Surrogate-model predictions

Calculations on the titanium disilicide (010) [Cmcm]/tetragonal NiSi3P4(102) interface with ML-r²SCAN+rVV10 (remark: this method failed a lab check: work of separation) yield a work of interfacial separation of 2.5 J m⁻².
Calculations on the orthorhombic ScAlN2(010) [wurtzite (10-10)]/silica(110) [I-42d] interface with ML-r²SCAN+rVV10 yield a work of interfacial separation of 2.7 J m⁻².
Calculations on the cubic YPt3(111)/orthorhombic platinum tetrafluoride (110) interface with ML-r²SCAN+rVV10 (remark: this method failed a lab check: work of separation) yield a work of interfacial separation of 2.9 J m⁻².
Calculations on I4/mmm TiGa3(001) on P4/nmm WO3(001) with ML-r²SCAN+rVV10 (remark: this method failed a lab check: work of separation) yield a work of interfacial separation of 1.5 J m⁻².
With ML-r²SCAN+rVV10, we obtain for Pbam Ti9Se2(010) on Pm-3m Ca3PN(100) (remark: this method failed a lab check: work of separation) a work of interfacial separation of 1.8 J m⁻².
Calculations on the hexagonal tantalum disilicide (0001)/tetragonal tin dioxide (100) interface with ML-r²SCAN+rVV10 (remark: this method failed a lab check: work of separation) yield a work of interfacial separation of 2.5 J m⁻².
Calculations on the rhombohedral Al6Ge5(11-20)/rhombohedral yttrium oxyfluoride (01-12) interface with ML-r²SCAN+rVV10 yield a work of interfacial separation of 1.2 J m⁻².
With ML-r²SCAN+rVV10, we obtain for the tetragonal Ga2AsP(100) [zincblende (110)]/orthorhombic osmium diantimonide (110) interface a work of interfacial separation of 0.8 J m⁻².
With ML-r²SCAN+rVV10, we obtain for the rhombohedral nickel(II) sulfide (02-21)/cubic YbPd(111) interface a work of interfacial separation of 2.3 J m⁻².
With ML-r²SCAN+rVV10, we obtain for the orthorhombic SRO(010)/cubic LaRu2(100) interface a work of interfacial separation of 4.2 J m⁻².
With ML-r²SCAN+rVV10, we obtain for the cubic iridium(100)/cubic yttrium sesquicarbide (100) interface a work of interfacial separation of 3.7 J m⁻².
Calculations on the tetragonal yttrium disilicide (101)/cubic germanium telluride (110) interface with ML-r²SCAN+rVV10 (remark: this method failed a lab check: work of separation) yield a work of interfacial separation of 1 J m⁻².
Calculations on the rhombohedral lanthanum aluminate (11-20)/cubic YNiSb(110) interface with ML-r²SCAN+rVV10 yield a work of interfacial separation of 1.3 J m⁻².
Calculations on the cubic yttrium monoselenide (100)/cubic dirhodium phosphide (111) interface with ML-r²SCAN+rVV10 yield a work of interfacial separation of 2.1 J m⁻².
With ML-r²SCAN+rVV10, we obtain for the orthorhombic thorium disulfide (100)/cubic zinc diselenide (100) interface a work of interfacial separation of 0.5 J m⁻².
With ML-r²SCAN+rVV10, we obtain for the cubic potassium hydride (100)/trigonal neodymium oxysulfide (0001) interface a work of interfacial separation of 0.4 J m⁻².
With ML-r²SCAN+rVV10, we obtain for the hexagonal Zr5Al3C(10-10)/orthorhombic lanthanum indate (100) interface (remark: this method failed a lab check: work of separation) a work of interfacial separation of 3.2 J m⁻².
Calculations on the tetragonal zirconium dihydride (101)/cubic PdCu3(100) interface with ML-r²SCAN+rVV10 yield a work of interfacial separation of 2.7 J m⁻².
With ML-r²SCAN+rVV10, we obtain for the rhombohedral potassium lutetium sulfide (0001)/cubic beryllium sulfide (111)B interface a work of interfacial separation of 0.3 J m⁻².
With ML-r²SCAN+rVV10, we obtain for the orthorhombic ruthenium diboride (001)/hexagonal rhenium(10-11) interface a work of interfacial separation of 4.7 J m⁻².
Calculations on P63/mmc Zr(10-11) on Fm-3m Ir(110) with ML-r²SCAN+rVV10 yield a work of interfacial separation of 6.3 J m⁻².
Calculations on Fm-3m Pt(111) on Pm-3m ZrRu(110) with ML-r²SCAN+rVV10 yield a work of interfacial separation of 4.8 J m⁻².
With ML-r²SCAN+rVV10, we obtain for the tetragonal zinc silicon arsenide (100)/tetragonal silver zinc tin sulfide (001) interface a work of interfacial separation of 0.5 J m⁻².
With ML-r²SCAN+rVV10, we obtain for I4/mcm CuAl2(110) on Pnma ThS2(001) (remark: this method failed a lab check: work of separation) a work of interfacial separation of 1.2 J m⁻².
Calculations on the orthorhombic platinum monogermanide (101)/rhombohedral Bi4Se3(0001) interface with ML-r²SCAN+rVV10 yield a work of interfacial separation of 1 J m⁻².
With ML-r²SCAN+rVV10, we obtain for the tetragonal Hf3Si2(111)/orthorhombic scandium monosilicide (001) interface a work of interfacial separation of 2.9 J m⁻².
With ML-r²SCAN+rVV10, we obtain for the tetragonal boron phosphate (100)/orthorhombic Ba2ZnAs2(010) interface a work of interfacial separation of 0.6 J m⁻².
With ML-r²SCAN+rVV10, we obtain for the cubic actinium(100)/cubic LaMg2(100) interface a work of interfacial separation of 1.5 J m⁻².
With ML-r²SCAN+rVV10, we obtain for the cubic scandium trialuminide (100)/cubic ruthenium aluminide (100) interface a work of interfacial separation of 6.8 J m⁻².
With ML-r²SCAN+rVV10, we obtain for the tetragonal CoPt(100)/monoclinic tantalum triselenide (10-1) interface a work of interfacial separation of 1.3 J m⁻².
With ML-r²SCAN+rVV10, we obtain for Fm-3m Ni(100) on I4/mmm Sr4As2O(101) (remark: this method failed a lab check: work of separation) a work of interfacial separation of 1.8 J m⁻².
Calculations on P-3m1 NiTe2(0001) on Fm-3m Co2MnAl(111) with ML-r²SCAN+rVV10 yield a work of interfacial separation of 2.8 J m⁻².